ML-r2SCAN predicts that Al3Au3N(110) (Fd-3m) has a surface energy γ of 1.1 J/m².
ML-r2SCAN predicts that LiAu5As2S8(001) (Pm) has a surface energy γ of 0.1 J/m².
ML-r2SCAN+rVV10 predicts that ordered Mg0.5Zn0.5S(120) (Pna21) has a surface energy γ of 0.7 J/m².
ML-r2SCAN gives Sc3InC2(11-20) (P63/mmc) a surface energy γ of 1.4 J/m².
ML-r2SCAN+rVV10 gives Cu2ZnSiSeS3(201) (Cm) a surface energy γ of 0.7 J/m².
ML-r2SCAN predicts that the (01-12) surface of Ti2ZrN2 (R-3m) has a surface energy γ of 2.2 J/m².
ML-r2SCAN+rVV10 gives the (001) surface of CuZnSi2As4 (I-42m) a surface energy γ of 0.8 J/m².
ML-r2SCAN predicts that Lu2HfC2(22-1) (C2/c) has a surface energy γ of 1.6 J/m².
ML-r2SCAN predicts that the (20-1) surface of Ra5Hf4ZrO15 (C2) has a surface energy γ of 1.2 J/m².
ML-r2SCAN predicts that LaSc18Zn2Co6Ni3(10-13) (P3m1) has a surface energy γ of 1.3 J/m².
ML-r2SCAN predicts that Y2AsBr2(10-10) (P63/mmc) has a surface energy γ of 0.4 J/m².
ML-PBEsol predicts that perovskite Sc3AlN(211) has a surface energy γ of 2.0 J/m².
ML-r2SCAN+rVV10 predicts that YSbO4(11-1) (P21/c) has a surface energy γ of 1.4 J/m².
ML-r2SCAN gives Ge2Pd(101) (P42/mnm) a surface energy γ of 0.7 J/m².
ML-r2SCAN predicts that Hf9Si3Sn11RuO48(210) (C2) has a surface energy γ of 1.4 J/m².
ML-r2SCAN gives Ta5In2Ga7Fe2GeB8(114) (I-4m2) a surface energy γ of 1.5 J/m².
ML-r2SCAN+rVV10 predicts that the (102) surface of MgHg3Se4 (I-42m) has a surface energy γ of 0.4 J/m².
ML-r2SCAN gives NbCoAs2(011) (Pnma) a surface energy γ of 1.2 J/m².
ML-r2SCAN gives Pd2Ge(110) (Ibam) a surface energy γ of 1.2 J/m².
ML-r2SCAN+rVV10 predicts that the (101) surface of CdMg2As2 (P42/nmc) has a surface energy γ of 0.7 J/m².
ML-r2SCAN predicts that the (102) surface of K4As2O5 (Pnna) has a surface energy γ of 0.3 J/m².
ML-r2SCAN+rVV10 predicts that CsAgSe2(111) (Pmmm) has a surface energy γ of 0.3 J/m².
ML-r2SCAN+rVV10 gives the (103) surface of BaSrMnSe3 (Pnma) a surface energy γ of 0.7 J/m².
ML-r2SCAN predicts that Ba2Cu2Mg2S5(11-3) (C2/m) has a surface energy γ of 0.5 J/m².
ML-r2SCAN+rVV10 gives Mg6PdIn3(101) (P21/m) a surface energy γ of 0.8 J/m².
ML-r2SCAN gives the (010) surface of Zr4PtN (Cmmm) a surface energy γ of 1.9 J/m².
ML-r2SCAN+rVV10 predicts that K2HSb(001) (P1) has a surface energy γ of 0.2 J/m².
ML-r2SCAN+rVV10 gives ordered Zn0.5Hg0.5Te(110) (I-42d) a surface energy γ of 0.3 J/m².
ML-r2SCAN gives Li3Sr2(PO4)F4(110) (I-4) a surface energy γ of 0.7 J/m².
ML-r2SCAN gives the (21-31) surface of Ti4AuSbN2 (P-6m2) a surface energy γ of 1.4 J/m².
ML-r2SCAN+rVV10 gives FrPrSnTe3(01-13) (P3m1) a surface energy γ of 0.4 J/m².
ML-r2SCAN predicts that Sc5Al6In9Ag15(0001) (P63/mmc) has a surface energy γ of 0.9 J/m².